{"formula": "Pt2SmS4", "sg": "I41/a, No. 88", "xc": "ML-r2SCAN", "reflectance (dip in reflectance) [%]": 27}
{"formula": "Sc3VRh12", "sg": "P4/mmm, No. 123", "xc": "ML-r2SCAN", "reflectance (dip in reflectance) [%]": 57}
{"formula": "In4Ga15N8", "sg": "P-31m, No. 162", "xc": "ML-r2SCAN", "reflectance (dip in reflectance) [%]": 40}
{"formula": "YIrCa5", "sg": "P4/mmm, No. 123", "xc": "ML-r2SCAN", "reflectance (dip in reflectance) [%]": 39}
{"formula": "SrCaAl2As2", "sg": "P-3m1, No. 164", "xc": "ML-r2SCAN", "reflectance (dip in reflectance) [%]": 33}
{"formula": "YNa11Bi", "sg": "C2/m", "xc": "ML-r2SCAN", "reflectance (dip in reflectance) [%]": 52}
{"formula": "Sr2MgZn3Sn4", "sg": "P-4m2, No. 115", "xc": "ML-r2SCAN", "reflectance (dip in reflectance) [%]": 49}
{"formula": "PtAu2Si", "sg": "Cmcm, No. 63", "xc": "ML-r2SCAN", "reflectance (dip in reflectance) [%]": 51}
{"formula": "PdPtGe4", "sg": "I41/amd", "xc": "ML-r2SCAN", "reflectance (dip in reflectance) [%]": 55}
{"formula": "SrTi2GaP", "sg": "P4/mmm", "xc": "ML-r2SCAN+rVV10", "reflectance (dip in reflectance) [%]": 42}
{"formula": "MgLaCu2Sb2", "sg": "P-3m1, No. 164", "xc": "ML-r2SCAN+rVV10", "reflectance (dip in reflectance) [%]": 43}
{"formula": "HoTi2ZnC", "sg": "P4/mmm, No. 123", "xc": "ML-r2SCAN", "reflectance (dip in reflectance) [%]": 46}
{"formula": "La2Y2HfAl15", "sg": "Imma, No. 74", "xc": "ML-r2SCAN", "reflectance (dip in reflectance) [%]": 57}
{"formula": "Sr2GeRhAl4", "sg": "P21/m, No. 11", "xc": "ML-r2SCAN", "reflectance (dip in reflectance) [%]": 41}
{"formula": "Pd2AgAs6", "sg": "Pca21, No. 29", "xc": "ML-r2SCAN", "reflectance (dip in reflectance) [%]": 55}
{"formula": "Sr5Ge5O2", "sg": "C2/m, No. 12", "xc": "ML-r2SCAN", "reflectance (dip in reflectance) [%]": 33}
{"formula": "Zn5Ir4Cu", "sg": "P4/mmm, No. 123", "xc": "ML-r2SCAN", "reflectance (dip in reflectance) [%]": 49}
{"formula": "Ca4La2Hf15Rh5", "sg": "Cmcm, No. 63", "xc": "ML-r2SCAN", "reflectance (dip in reflectance) [%]": 46}
{"formula": "SrCaGa3", "sg": "Cmcm, No. 63", "xc": "ML-r2SCAN", "reflectance (dip in reflectance) [%]": 37}
{"formula": "LaCuZn3", "sg": "I4mm, No. 107", "xc": "ML-r2SCAN", "reflectance (dip in reflectance) [%]": 53}
{"formula": "Ca4ScTa3As8", "sg": "R-3m, No. 166", "xc": "ML-r2SCAN", "reflectance (dip in reflectance) [%]": 30}
{"formula": "Zr2NbRu3", "sg": "Cmmm, No. 65", "xc": "ML-r2SCAN", "reflectance (dip in reflectance) [%]": 51}
{"formula": "Sc3Cu2Sn3", "sg": "Cmcm, No. 63", "xc": "ML-r2SCAN", "reflectance (dip in reflectance) [%]": 45}
{"formula": "Mg2Co3Sn2", "sg": "R-3m, No. 166", "xc": "ML-r2SCAN", "reflectance (dip in reflectance) [%]": 38}